1. BiNb2O7 (space group P1): ML-DFT-HSE06 estimated band gap 2.40 eV
2. YZnIrGeO6 (space group Ibca, orthorhombic): ML-DFT-HSE06 estimated band gap 2.71 eV
3. Cs2Ce2MgTe6 (space group Amm2, orthorhombic): ML-DFT-HSE06 estimated band gap 1.20 eV
4. HfGeSiS6 (space group P2_12_12, orthorhombic): ML-DFT-HSE06 estimated band gap 2.56 eV
5. SnLi3O6 (space group P2_1/c, monoclinic): ML-DFT-HSE06 estimated band gap 3.03 eV
6. CsBS3O11 (space group P2_1/c, monoclinic): ML-DFT-HSE06 estimated band gap 7.94 eV
7. K3VBi2As2O12 (space group P1, triclinic): ML-DFT-HSE06 estimated band gap 4.38 eV
8. Rb2Lu2NpTe6 (space group Cm, monoclinic): ML-DFT-HSE06 estimated band gap 1.51 eV
9. Tm5Ni28Pt24Au7 (space group Pmmn, orthorhombic): ML-DFT-HSE06 (remark: 4f levels left out) estimated band gap 0.00 eV
10. K2MgCuH6 (space group P-3m1): ML-DFT-HSE06 estimated band gap 1.95 eV
11. AgMn(SiO4)2 (space group C2/m, monoclinic): ML-DFT-HSE06 estimated band gap 1.07 eV
12. Ba4Mg2Ga3C9O15N9 (space group R3, rhombohedral): ML-DD-r2SCANH with spin-orbit coupling estimated band gap 7.27 eV